# ML estimates for known or invented materials (not simulated directly)

[ML-r²SCAN+rVV10] GaGeAsSe (P3m1, no. 156), T/K = 300: isotopically pure lattice thermal conductivity = 19.9 W m-1 K-1